Estimated by a model fitted to DFT

With ML-estimated HSE06, we obtain for one K atom in place of a host Hf atom and one H atom in an interstitial position on neighbouring sites in monoclinic HfO2 (P21/c) (remark: shallow levels aren't counted) a +1/0 level, VBM-referenced of 0.82 eV.

Calculations on P on O's site next to Ta on Al's site in θ-Al2O3 with surrogate HSE06 (remark: shallow levels aren't counted) yield a transition level above valence band (+2/+1) of 1.56 eV.

With ML-predicted HSE06, we obtain for an extra K atom between lattice sites adjacent to C occupying one Hf site in Hf0.5Zr0.5O2 in hafnia's polar orthorhombic form, with Hf and Zr in alternate (001) planes (remark: shallow levels aren't counted) a ε(-1/-3) − E_V of 4.67 eV.

Calculations on the N_i-O_i complex in wurtzite GaN (P63mc) with surrogate HSE06 (remark: shallow levels aren't counted) yield a thermodynamic charge transition level (-1/-2) from the valence band of 3.18 eV.